| formula | theory | shortest distance across [Å] |
|---|---|---|
| tetragonal InGaSb2 (100) [zincblende (110)]/orthorhombic ScAlN2 (010) [wurtzite (10-10)] | ML-r²SCAN+rVV10 | 2.0 |